Output of a DFT surrogate for real and hypothetical materials (not calculations).

When Ga and Zn on each other's sites in Ir2Zn2Ga (space group P4/mbm) (charge: 0) is calculated with ML-DFT (r2SCAN), the energy to exchange two nearby atoms is 0.2 eV.
When Ba2SrBi2 (space group No. 36) is calculated with ML-TASK, the estimated band gap is 1.9 eV.
When an Al-on-Hf substitution in cubic HfV2O7 (space group No. 205) is calculated with ML-hybrid DFT (HSE06) (remark: further charges may be stable), the transition level above valence band (0/-1) is 0.9 eV.
We ran ML-DFT (r2SCAN) on Na3PdGa3O8 (space group R-3m) and found that its static dielectric constant is 10.
We ran ML-DFT (r2SCAN) on Ca2Nb2O7 (space group No. 2) and found that its estimated band gap is 4.4 eV.
When Cs4Cu3CdF12 (space group Im-3) is calculated with ML-DFT (r2SCAN), the shear modulus is 21 GPa.
When Sr4Ni4Pd3F (space group No. 8) is calculated with ML-DFT (r2SCAN), the bulk modulus is 69 GPa.
When amorphous Hf39La35Zr26 oxynitride with 12% N is calculated with ML-r2SCAN+rVV10 (remark: a learned potential made the glass), the density is 7.3 g/cm³.
When the Sc6Rh5In(011) surface (space group No. 71) is calculated with ML-DFT (r2SCAN), the work function is 3.5 eV.
When Fe12NiPt4Rh10 (space group No. 28) is calculated with ML-DFT (r2SCAN), the plasma frequency is 4.0 eV.
When braggite PdPt3S4 (temperature: 300) is calculated with ML-DFT (r2SCAN), the mean lattice thermal conductivity with one isotope of each element at 300 K by the Boltzmann equation in r2SCAN is 28 W/(m K).
When Mg5ScAl13Pd (space group Cmcm) is calculated with ML-DFT (r2SCAN), the bulk modulus is 75 GPa.